Machine-learning estimates, not calculations

corundum (Al2O3), carbon-nickel pair (C_O–Ni_Al); estimated HSE06 (remark: shallow levels aren't counted); (+/2+) charge transition level above the VBM 2.63 eV
wurtzite GaN (P63mc), vacancy-nitrogen pair (V_Ga–N_i); surrogate HSE06; binding energy for EF = Ev + Eg/2 (energy cost of separating the pair) 4.23 eV
BN (F-43m), migration of the Se_N–V_N pair, zinc-blende, +2 charge state; estimated r2SCAN; migration barrier 7.36 eV
cubic GaSb, gallium-strontium pair (Ga_Sb–Sr_Ga); estimated HSE06; binding energy for neutral defects (energy cost of separating the pair) 0.62 eV
3C-SiC (F-43m), lithium-manganese pair (Li_i–Mn_i); ML-HSE06; binding energy for (Li_i–Mn_i)^{2+} from Li_i^{+} + Mn_i^{+} (energy cost of separating the pair) -0.03 eV
wurtzite ZnO, arsenic-fluorine pair (As_Zn–F_i); ML-estimated HSE06; binding energy for (As_Zn–F_i)^{0} from As_Zn^{+} + F_i^{-} (energy cost of separating the pair) 0.87 eV
InGaAs2 (P-4m2), migration of the F_As–V_As pair, ordered zinc-blende, -1 charge state; ML-predicted r2SCAN; migration barrier 2.43 eV
ZnSe (F-43m), W_i diffusion, zinc-blende, +2 charge state; ML-r2SCAN; migration barrier 1.11 eV